Within ML-r2SCAN+rVV10, C18H42O2OsP2 (P-1) is found to have a mean electron effective mass of 9.0 electron masses.